Calculated results with some random noise added

When a complex of one As atom in place of a host Si atom and substitutional F on the C site at nearest-neighbour separation in 4H-SiC is calculated with approximate HSE06, the transition level below conduction band (+2/+1) is 1.94 eV.